* Be4B on ZnS(001): ML-r²SCAN with HSE06 band edges (remark: this method failed a lab check) ΦBn 0.9 eV
* film of IrSn2 on ZnO (10-10): ML-r²SCAN with HSE06 band edges (remark: this method failed a lab check) ΦBn 0.0 eV
* film of IrGa on ZnO (10-10): ML-r²SCAN with HSE06 band edges (remark: this method failed a lab check) ΦBn 0.0 eV
* Y5Sn3 on ZnSe(001): ML-r²SCAN with HSE06 band edges (remark: this method failed a lab check) ΦBn 0.4 eV